Surrogate-model predictions

compound; system; method; binding energy at E_F = the conduction band's bottom [eV]
monoclinic HfO2; nearest-neighbor pair of a Mn_i interstitial and I in place of one O atom; ML-HSE06; 0.59